Compound  Symmetry  Theory  Shear modulus G [GPa]
barium terbium sulfide BaTb₂S₃  Cmcm, #63  ML-DFT-r2SCAN  37
Hf-Mg-Ga-Ni compound Hf₂MgGaNi  P4/mbm, #127  ML-DFT-r2SCAN  61
Sr₂NF  Fd3̄m, #227  ML-DFT-r2SCAN  37
KAcS2  R-3m  ML-DFT-r2SCAN  22
LiAg2VO4  P213  ML-DFT-r2SCAN  14
SrY4In3Ir3  I-4  ML-DFT-r2SCAN  27
Na₂Y₁₅FeSO₃₆  P1̄, #2  ML-DFT-r2SCAN  56
Ba₆N₃HBr₂  P3̄m1, #164  ML-DFT-r2SCAN  19
Sr₃Br₂F₄  Pc, #7  ML-r2SCAN+rVV10  23
calcium iridium zinc germanide CaIrZnGe₂  I4̄m2, #119  ML-DFT-r2SCAN  37
CsSn5P3O13  P21/m  ML-DFT-r2SCAN  12
I₂Ca₂In₃  R3̄m, #166  ML-DFT-r2SCAN  10
sodium manganese oxide Na₄Mn₂O  I4/mmm, #139  ML-DFT-r2SCAN  16
cadmium tungsten mercury phosphide Cd₃W₄Hg₂P₄  I4/mmm, #139  ML-DFT-r2SCAN  33
Cs₅ZrTiAg₃F₂₂  I222, #23  ML-DFT-r2SCAN  7
Bi2WO6  Immm  ML-DFT-r2SCAN  59
Mo-Rh-Pd compound MoRhPd₂  P4mm, #99  ML-DFT-r2SCAN  96
nickel gallium telluride Ni₃Ga₂Te₂  R3̄m, #166  ML-DFT-r2SCAN  22
zinc palladium silicide Zn₄PdSi  I422, #97  ML-DFT-r2SCAN  33
Re₆BS₂  P6̄2m, #189  ML-DFT-r2SCAN  117
Mg-Ti-Ga compound MgTi₂Ga  Cmcm, #63  ML-DFT-r2SCAN  49
TiRh6Sb  P4/mmm  ML-DFT-r2SCAN  117
Ir-Co compound Ir₂Co  F4̄3m, #216  ML-DFT-r2SCAN  159
Sc-Ti-Al compound Sc₅TiAl₃  P6₃/mcm, #193  ML-DFT-r2SCAN  53